Machine-learning estimates, not calculations

When Mnᵢ diffusion in trigonal GeO₂ (P3₁21, #152) (α-quartz, charge state +4) is calculated with ML-estimated HSE06, the migration barrier is 0.86 eV.

We ran surrogate HSE06 on Feᵢ diffusion in orthorhombic HfO₂ (Pca2₁, #29) (polar orthorhombic, charge state +1) and found that its migration barrier is 2.21 eV.

When a lithium–nitrogen defect pair (LiAl–NO) in sapphire (Al₂O₃) is calculated with ML-HSE06 (remark: shallow levels aren't counted), the transition level above valence band (0/-1) is 2.38 eV.

When a sodium–tin defect pair (NaB–SnB) in h-BN (P6₃/mmc, #194) is calculated with ML-HSE06, the binding energy (positive if they attract) (Fermi level at the conduction band's bottom) is -1.09 eV.

When an iodine–lithium defect pair (I_{Te}–Liᵢ) in zinc-blende CdTe (F4̄3m, #216) is calculated with ML-predicted HSE06 (remark: shallow levels aren't counted), the transition level above valence band (+2/0) is 1.43 eV.

We ran ML-predicted HSE06 on a hafnium–oxygen defect pair (HfCa–OF) in fluorite CaF₂ (remark: shallow levels aren't counted) and found that its transition level above valence band (+1/0) is 8.13 eV.

We ran ML-predicted HSE06 on a lanthanum–tin defect pair (LaIn–SnIn) in CuAu-type In₀.₅Ga₀.₅As (compositionally ordered alloy) and found that its binding energy (positive if they attract) (Fermi level at the conduction band's bottom) is 0.01 eV.

When the magnesium–vacancy pair moving on the silicon sublattice in cubic NiSi₂ (Fm3̄m, #225) (fluorite-type) is calculated with ML-predicted r2SCAN, the migration barrier is 1.97 eV.

We ran estimated r2SCAN on the gold–vacancy pair moving on the silicon sublattice in orthorhombic TiSi₂ (Fddd, #70) (C54) and found that its migration barrier is 1.33 eV.

When a chromium–sodium defect pair (Crᵢ–Naᵢ) in orthorhombic Si₂N₂O (Cmc2₁, #36) is calculated with estimated HSE06 (remark: shallow levels aren't counted), the transition level above valence band (+2/+1) is 2.63 eV.

When the chlorine–vacancy pair moving on the nitrogen sublattice in hexagonal GaN (P6₃mc, #186) (wurtzite, charge state +1) is calculated with estimated r2SCAN, the migration barrier is 4.32 eV.

When a chlorine–gallium defect pair (ClS–GaMo) in 2H-MoS₂ is calculated with ML-HSE06 (remark: shallow levels aren't counted), the transition level above valence band (-1/-2) is 0.87 eV.

We ran ML-HSE06 on a vacancy–copper defect pair (V_{Si}–Cuᵢ) in α-quartz SiO₂ and found that its binding energy (positive if they attract) (Fermi level at the conduction band's bottom) is 1.54 eV.

We ran estimated HSE06 on a tellurium–lithium defect pair (Te_{As}–Liᵢ) in zinc-blende GaAs (F4̄3m, #216) and found that its binding energy (positive if they attract) (Fermi level at the conduction band's bottom) is -0.34 eV.

When a rhenium–vacancy defect pair (ReBe–VBe) in wurtzite BeO (P6₃mc, #186) is calculated with ML-HSE06, the binding energy (positive if they attract) (Re_Be(+1) + v_Be(-2) → Re_Be–v_Be(-1)) is 1.75 eV.

We ran estimated HSE06 on a carbon–iron defect pair (C_{S}–Feᵢ) in sphalerite (ZnS) (remark: shallow levels aren't counted) and found that its transition level above valence band (+2/+1) is 0.28 eV.

We ran ML-HSE06 on a boron–chlorine defect pair (BSi–ClC) in 3C-SiC (F4̄3m, #216) (remark: shallow levels aren't counted) and found that its transition level above valence band (+2/+1) is 1.91 eV.

We ran estimated HSE06 on a manganese–oxygen defect pair (MnAl–ON) in wurtzite AlN (remark: shallow levels aren't counted) and found that its transition level above valence band (+2/+1) is 0.51 eV.

We ran ML-predicted HSE06 on a sulfur–strontium defect pair (SO–SrO) in tetragonal SrTiO₃ (I4/mcm, #140) and found that its binding energy (positive if they attract) (S_O(0) + Sr_O(+4) → S_O–Sr_O(+4)) is 0.44 eV.

We ran surrogate HSE06 on a gallium–hydrogen defect pair (Gaᵢ–Hᵢ) in zinc-blende GaP (remark: shallow levels aren't counted) and found that its transition level above valence band (+2/+1) is 0.94 eV.

We ran surrogate HSE06 on a nickel–titanium defect pair (NiMg–TiMg) in cubic MgO (Fm3̄m, #225) and found that its binding energy (positive if they attract) (Ni_Mg(0) + Ti_Mg(+2) → Ni_Mg–Ti_Mg(+2)) is 0.08 eV.

We ran surrogate HSE06 on Ca on Y's site next to Sr on Y's site in cubic Y2O3 (Ia-3) and found that its binding energy (positive if they attract) (Ca_Y(+1) + Sr_Y(0) → Ca_Y–Sr_Y(+1)) is 0.77 eV.

We ran surrogate HSE06 on a phosphorus–manganese defect pair (P_{Si}–Mnᵢ) in c-Si and found that its binding energy (positive if they attract) (P_Si(+1) + Mn_i(0) + e⁻ → P_Si–Mn_i(0)) is 0.38 eV.

We ran surrogate HSE06 on Crᵢ diffusion in cubic ordered Si₀.₅Ge₀.₅ (F4̄3m, #216) (ordered zinc-blende, charge state +2) and found that its migration barrier is 0.84 eV.

We ran ML-predicted HSE06 on a tin–tantalum defect pair (SnIn–TaIn) in monoclinic InGaZnO₄ (P2/m, #10) (compositionally ordered alloy) and found that its binding energy (positive if they attract) (Fermi level at the conduction band's bottom) is -0.55 eV.

When the scandium–vacancy pair moving on the nitrogen sublattice in hexagonal TaN (P6̄m2, #187) (WC-type) is calculated with surrogate r2SCAN, the migration barrier is 4.65 eV.

We ran ML-HSE06 on a beryllium–niobium defect pair (BeW–NbW) in 2H-WS₂ and found that its binding energy (positive if they attract) (Fermi level at the valence band's top) is 0.36 eV.

We ran estimated HSE06 on a nitrogen–sodium defect pair (NO–NaLa) in rhombohedral LaAlO₃ (R3̄c, #167) and found that its binding energy (positive if they attract) (N_O(+4) + Na_La(0) → N_O–Na_La(+4)) is 1.87 eV.

We ran ML-estimated HSE06 on F on O's site next to Sb on Hf's site in HfSiO4 (I41/amd) (remark: shallow levels aren't counted) and found that its transition level above valence band (+2/0) is 3.49 eV.

We ran ML-HSE06 on a carbon–manganese defect pair (C_{O}–Mnᵢ) in A-type La₂O₃ (remark: shallow levels aren't counted) and found that its transition level above valence band (+7/+5) is 2.21 eV.

We ran ML-predicted HSE06 on a beryllium–hydrogen defect pair (Be_{Hf}–Hᵢ) in monoclinic ordered Hf₀.₅Zr₀.₅O₂ (Pc, #7) (compositionally ordered alloy) (remark: shallow levels aren't counted) and found that its transition level above valence band (+1/-1) is 1.1 eV.

We ran ML-estimated r2SCAN on Hfᵢ diffusion in hexagonal WSe₂ (P6₃/mmc, #194) (bulk 2H, charge state +2) and found that its migration barrier is 1.67 eV.